ML estimates for materials that may not exist (not calculations).

compound  symmetry  theory  estimated band gap [eV]
Al3 Ba2 Bi1 Ni4 Si2 Te14  P-31c  ML-r2SCAN+rVV10  0.6